Rough figures, taken from calculations and perturbed at random.

For Sn on In's site next to a vacancy of O in InGaZnO4 (P2/m, an ordered alloy), the binding energy E_b (Fermi level at the conduction band minimum, positive means attraction) at the approximate HSE06 level of theory is about -0.15 eV.
According to approximate HSE06+SOC, the conduction band offset (Al0.75Ga0.25As0.625P0.375 relative to Al0.625Ga0.375P0.625Sb0.375) for an Al0.625Ga0.375P0.625Sb0.375/Al0.75Ga0.25As0.625P0.375 heterostructure (substrate: GaAs(001)) equals about -0.15 eV.
Approximate r2SCAN+rVV10 with HSE06 band edges conduction band offset (HfSiO4 relative to CaTe) for the HfSiO4(110)/CaTe(100) heterojunction: 0.28 eV.
Within approximate r2SCAN, the charge-state transition level (2+/0) referenced to the VBM for an O vacancy paired with a S atom occupying an O lattice site in beta-gallium(III) oxide comes to 1.95 eV.
Within the approximate HSE06 approximation, the binding energy E_b (neutral defects, positive means attraction) for a C atom occupying a N lattice site paired with a C atom occupying a N lattice site in β-silicon nitride takes the value about 2.44 eV.
The approximate r2SCAN+rVV10 with HSE06 band edges value of the valence band offset (MoTeSe relative to Mo0.5W0.5S2) for a bilayer with W0.5Mo0.5S2 on top of MoTeSe (remark: this method failed a lab check: barrier for holes) is about 1.0 eV.
Estimated valence band offset (GaN relative to In0.1875Al0.5625Ga0.25N) for a GaN/In0.1875Al0.5625Ga0.25N heterostructure (substrate: GaN(0001)) (remark: this method failed a lab check: barrier for holes) (approximate HSE06+SOC): 0.39 eV.
With exchange and correlation described by approximate HSE06, the binding energy E_b (Fermi level at the conduction band minimum, positive means attraction) for an interstitial Cu atom paired with an Y atom occupying a Hf lattice site in monoclinic hafnia (P2_1/c) is -0.08 eV.
The table lists the approximate r2SCAN+rVV10 ideal work of separation (unrelaxed) for ML h-BN supported on Mo(100) as about 1.7 J/m^2.
In the approximate PBE0 description of an O interstitial paired with a S atom occupying an O lattice site in m-hafnia (remark: S_O–O_i(+2) has rearranged away from the named sites), the binding energy E_b (S(O)^{2+} + O(i)^{0} → (S(O)–O(i))^{2+}, positive means attraction) is about 3.5 eV.
Entry for an Y atom occupying a Hf lattice site paired with a N atom occupying an O lattice site in hafnium silicate (I4_1/amd): approximate r2SCAN E_rel (lowest found at r = 4.53 Å, q = -2, zero at the nearest pair) = about -0.17 eV.
Using approximate r2SCAN, we find that the max. E_TS over solute jumps for Cd-vacancy-assisted migration of Cd-site Sc in zinc-blende cadmium telluride (1- charge state) is 0.3 eV.
In approximate r2SCAN, the segregation energy E_seg from the GaAs interior associated with Sb in place of As at the interface of In0.25Ga0.75As on GaAs(001) (1.56×10¹⁴ per cm²) is 0.1 eV.
When ML PdSe2 supported on Cu(100) (remark: the sheet didn't stay whole; this method failed a lab check: a barrier's change between two contacts, against spectra) is treated with approximate r2SCAN+rVV10 with HSE06 band edges, the barrier height Φ_Bn is about 0.60 eV.
In the approximate r2SCAN description of a N interstitial paired with a Hf atom occupying an Al lattice site in 2H-aluminum nitride, the binding energy E_b (Hf(Al)^{1+} + N(i)^{1+} → (Hf(Al)–N(i))^{2+}, positive means attraction) is -0.4 eV.
In the case of an InP/Ga0.0625In0.9375As heterostructure (substrate: InP(001)), the valence band offset (InP relative to In0.9375Ga0.0625As) from approximate HSE06+SOC is about -0.5 eV.
For B on Mg's site next to Sc on Mg's site in MgO (Fm-3m), the approximate PBE0 charge-state transition level (1+/0) referenced to the VBM is 6.4 eV.
